Machine-learning estimates, not calculations

compound & functional & remark & work of separation [J/m²] \\
\hline
dimolybdenum nitride (100) on calcium(110) & ML-estimated r2SCAN+rVV10 & - & 1.72 \\
zirconium carbide (100) on scandium tantalate (11$\bar{1}$) & ML-estimated r2SCAN+rVV10 & this method failed a lab check: work of separation & 1.45 \\
Sr$_3$SnO(100) on tungsten trioxide (001) & ML-estimated r2SCAN+rVV10 & this method failed a lab check: work of separation & 2.9 \\
Cmcm Hf3AlN(001) on I41md NbP(101) & ML-estimated r2SCAN+rVV10 & - & 4.71 \\
niobium diantimonide (10$\bar{1}$) on lutetium nitride (100) & ML-estimated r2SCAN+rVV10 & this method failed a lab check: work of separation & 0.78 \\
dihafnium sulfide (10$\bar{1}$0) on copper(111) & ML-estimated r2SCAN+rVV10 & - & 2.48 \\
P21/m TaSe3(001) on Fm-3m Fe3Al(111) & ML-estimated r2SCAN+rVV10 & - & 1.99 \\
praseodymium hexaboride (111) on tantalum nitride (10$\bar{1}$1) [P$\bar{6}$m2] & ML-estimated r2SCAN+rVV10 & - & 3.06 \\